Estimated by a model fitted to DFT

bixbyite In2O3, Ca on In's site next to Te on O's site by ML-predicted HSE06 => fixed-charge binding energy for Ca_In(-1) + Te_O(+6) → Ca_In–Te_O(+5) 3.17 eV
α-quartz SiO2, 1NN complex of Na at a site normally held by Si with an extra C atom between lattice sites by ML-estimated HSE06 => defect-pair binding energy for Na_Si(0) + C_i(+2) → Na_Si–C_i(+2) 4.1 eV
θ-Al2O3 (C2/m), Sc on Al's site next to interstitial Cu by ML-estimated HSE06 => neutral binding energy 0.54 eV
zircon, ZrSiO4, Hf on Si's site next to Ta on Si's site by ML-estimated HSE06 => binding energy (positive if they attract) (Fermi level at the valence band's top) -0.03 eV
monoclinic HfO2 (P21/c), oxygen vacancy paired with a copper interstitial by estimated HSE06 => binding energy (positive if they attract) (v_O(+2) + Cu_i(+2) → v_O–Cu_i(+4)) -0.62 eV
4H-SiC, C-on-Si substitution adjacent to a single Ti atom replacing C by ML-HSE06 => fixed-charge binding energy (q = -1) 2.11 eV
2H-MoS2 (P63/mmc), first-neighbour pair formed by one W atom in place of a host Mo atom and Mg at a site normally held by Mo by ML-predicted HSE06 => binding energy of the neutral pair 0.03 eV
hafnon (HfSiO4), beryllium interstitial beside yttrium on the silicon site by ML-HSE06 => pair binding energy (Y_Si(-1) + Be_i(0) → Y_Si–Be_i(-1)) 0.4 eV